ML-DFT-HSE06 predicts that H30C28N2O3 in P21 has an estimated energy band gap of 4.12 eV.
ML-DD-r²SCANH with spin-orbit coupling predicts that GaAsSe3 in Cmc21 has an estimated energy band gap of 1.39 eV.
ML-DFT-HSE06 predicts that Zr3Mn2Pd in P4/mmm has an estimated energy band gap of 0.00 eV.
ML-DD-r²SCANH with spin-orbit coupling predicts that PdSn3O8 in Cmmm has an estimated energy band gap of 3.00 eV.